Approximate values from a learned model for possibly hypothetical materials

Crystal & Space group & System & Theory & Valence band maximum below the vacuum level [eV] \\
\hline
BaAg$_{2}$SiS$_{4}$ & I-42m, No. 121 & (100) face & ML-r2SCAN meta-GGA & 5.29 \\